C8H20N2O10 in P21/c, neutral O vacancy, O-rich
functional: ML-r2SCAN meta-GGA
formation energy: 2.5 eV

a-Te-Ge-Sb-S (34 at.% Ge, 23 at.% Sb and 7 at.% S, balance Te)
functional: ML-r2SCAN+rVV10
remark: a learned potential made the glass
gravimetric density: 5.5 g/cm3